Formula  Space group  Case  Functional  Remark  Result
melt-quenched amorphous H25Si21N35C19 (2.212 g/cm3)  -  -  ML-r2SCAN  a learned potential made the glass  static dielectric constant 6.17
ordered AgIn0.5Ga0.5Te2  I-4, no. 82  Cr substitutional on Ga (CrGa), Δμ at the growth limit of lowest defect ΔH_f  ML-r²SCAN+rVV10 with HSE06 band edges  further charges may be stable  formation energy ΔE_f with the Fermi level at the center of the bandgap 1.15 eV
amorphous Ge47Ga14Te39  -  -  ML-r²SCAN+rVV10  a learned potential made the glass  Young's modulus E 42.1 GPa
SrHf0.75Ti0.25O3/LaGaO3 on PbZrO3(001)  -  -  an ML model of a dielectric-dependent hybrid + spin-orbit coupling  this method failed a lab check  valence band offset of SrHf0.75Ti0.25O3 with respect to LaGaO3 -0.23 eV